ML-r2SCAN+rVV10 with HSE06 band edges predicts that single-layer PdSe2 on an Ag(110) electrode (remark: this method failed a lab check) has an electron barrier of 0.69 eV.